# Properties predicted by machine learning for materials that may not exist

ML-r2SCAN meta-GGA gives the dilute limit of Ag doping in fcc V a heat of solution from its element of 0.95 eV.
ML-r2SCAN meta-GGA predicts that melt-quenched amorphous ZrO2-ZnO-SiO2-SnO2 (molar ratio 33:25:24:18) (remark: a learned potential made the glass) has a static dielectric constant of 13.8.
ML-HSE06+SOC predicts that Si0.15625Ge0.84375/Al0.25Ga0.75As on InP(110) (remark: this method failed a lab check) has an electron barrier from the first layer into the second of 0.22 eV.
ML-DD-RSH-CAM predicts that an In_Bi center in BiScTe3 [R3m, rhombohedral] (remark: further charges may be stable) has a transition level above valence band (0/-1) of 0.83 eV.
an ML model of the study of adsorption in HSE06 (starting from r2SCAN's structures) gives Y3InO6 (101) [P422, tetragonal] an adsorption energy of H by HSE06 of -0.42 eV.
ML-r2SCAN meta-GGA predicts that ScGa2 deposited on Ge(111) has an interface energy of 0.41 J/m².
ML-HSE06 hybrid DFT predicts that ScAl2CON [P63mc, hexagonal] has an estimated band gap of 2.10 eV.
ML-r2SCAN+rVV10 predicts that melt-quenched amorphous PbO-BaO-Al2O3 (molar ratio 47.1:35.3:17.6) (remark: a learned potential made the glass) has a density of 6.10 g/cm³.
ML-r2SCAN+U+rVV10 gives Ti(WO4)2 [C2/m] a mean electron effective mass of 0.97 m_e.
ML-r2SCAN meta-GGA predicts that Tl on CdTe(110) has an interface energy of 0.17 J/m².
ML-r2SCAN+rVV10 predicts that hexagonal NbAu2(11-20) deposited on tetragonal SnO2(110), coincidence cell 2 (remark: this method failed a lab check) has a work of separation of 2.09 J/m².
ML-r2SCAN+rVV10 gives melt-quenched amorphous S43As37La20 (remark: a learned potential made the glass) a formation energy of -0.85 eV/atom.
ML-r2SCAN with HSE06's shift gives melt-quenched amorphous ZnO-MgO-K2O (molar ratio 72.8:24.6:2.6) (remark: a learned potential made the glass; this method failed a lab check) an estimated Tauc gap of 2.47 eV.
ML-r2SCAN meta-GGA predicts that the dilute limit of Pd doping in Sc [P63/mmc, hexagonal] has a heat of solution from its element of -1.13 eV.
ML-HSE06 hybrid DFT gives Cl on S's site in MgCoCrS4 [Pbcn] (remark: further charges may be stable) a transition level above valence band (+1/0) of 1.38 eV.
ML-r2SCAN meta-GGA gives MgZn2 [I41/amd] a plasma frequency of 6.60 eV.